Estimated by a model fitted to DFT

We ran estimated HSE06 on a vacant N site with a single F atom replacing N as its nearest neighbour in wurtzite GaN (P63mc) and found that its binding energy with the Fermi level at the valence band's top is -1.54 eV.
When interstitial N next to interstitial vanadium (V, which isn't a vacancy) in diamond cubic Si (Fd-3m) is calculated with ML-HSE06, the binding energy of the complex for neutral pair from neutral constituents (energy cost of separating the pair) is 2.41 eV.
We ran ML-estimated HSE06 on the F_O-O_i pair in monoclinic ZrO2 (P21/c) and found that its energy gain upon F_O(+1) + O_i(-2) → F_O–O_i(-1) is 1.12 eV.
When a C atom occupying a N site paired with Te replacing a N atom in wurtzite AlN is calculated with surrogate HSE06, the complex binding energy, C_N(+1) + Te_N(+2) → C_N–Te_N(+3) is 1.18 eV.
When Ge occupying one La site immediately neighbouring Cu at a site normally held by La in A-La2O3 is calculated with ML-predicted HSE06, the binding energy when E_F lies at the conduction band's bottom is -0.36 eV.
When yttrium in place of one hafnium atom beside calcium substituting for zirconium in HfZrO4 (Pc) (an ordered alloy) is calculated with ML-HSE06, the binding energy associated with Ca_Zr(-2) + Y_Hf(-1) → Ca_Zr–Y_Hf(-3) is -0.28 eV.
We ran estimated HSE06 on the Se_O-W_Hf complex in monoclinic HfO2 (P21/c) and found that its binding energy of the +1 complex is 0.54 eV.
We ran ML-predicted HSE06 on the C_O substitutional defect as a nearest neighbour of N at a site normally held by O in rhombohedral LaAlO3 (R-3c) and found that its charge-neutral pair binding energy is 2.06 eV.
When an Al atom occupying a C lattice site next to a vanadium atom occupying a Si lattice site in 4H-SiC is calculated with ML-estimated HSE06 hybrid DFT, the binding energy (positive if they attract) (Fermi level at the valence band's top) is 0.45 eV.
We ran surrogate HSE06 on the first-neighbour pair formed by one Be atom in an interstitial position and a single N interstitial in cubic diamond (C) and found that its energy released by the reaction Be_i(+1) + N_i(-1) → Be_i–N_i(0) is 3.96 eV.
We ran ML-estimated HSE06 on Hf substituting for Be immediately neighbouring a single Y atom replacing Be in wurtzite BeO and found that its fixed-charge binding energy for Hf_Be(+1) + Y_Be(+1) → Hf_Be–Y_Be(+2) is -0.19 eV.
We ran ML-predicted HSE06 on the 1NN complex of a vacancy on the Ca sublattice with the C_F substitutional defect in fluorite CaF2 and found that its binding energy in the neutral charge state is 8.8 eV.
When the Mn-on-Zn substitution adjacent to F on the O sublattice in InGaZnO4 (P2/m) (an ordered alloy) is calculated with ML-estimated HSE06, the neutral complex dissociation energy is 0.06 eV.
When a complex of Al on the W site and Re on the W site in 2H-WSe2 is calculated with estimated HSE06, the binding energy associated with Al_W(-3) + Re_W(+1) → Al_W–Re_W(-2) is 1.18 eV.
When a nearest-neighbor pair of a magnesium atom occupying a silicon site and carbon in place of one nitrogen atom in sinoite (Si2N2O) is calculated with ML-estimated HSE06, the binding energy (positive if they attract) (C_N(-1) + Mg_Si(-2) → C_N–Mg_Si(-3)) is -2.05 eV.
We ran ML-HSE06 on substitutional La on the Al sublattice next to Y substituting for Al in theta-Al2O3 (C2/m) and found that its binding energy for La_Al(0) + Y_Al(0) → La_Al–Y_Al(0) is 0.1 eV.